Machine-learning estimates, not calculations

{"formula": "film of tetragonal CuAl2 (110) on hexagonal SrAg5 (0001)", "xc": "surrogate r2SCAN+rVV10", "W_sep [J/m²]": 2.12}